{"formula": "PdTiTe2", "sg": "Pmna", "xc": "ML-r2SCAN+rVV10", "plasma frequency [eV]": 0.87}
{"formula": "interface between Cu (001) and MgO (110) (rock salt type)", "xc": "ML-r2SCAN+rVV10", "remark": "this method failed a lab check", "ideal work of separation [J m⁻²]": 1.79}
{"formula": "MnTiGe2", "sg": "#13", "xc": "ML-r2SCAN", "enthalpy of formation [eV atom⁻¹]": -0.34}
{"formula": "KCd2Br5", "sg": "#11", "xc": "ML-r2SCAN+rVV10", "effective mass of electrons [m₀]": 0.37}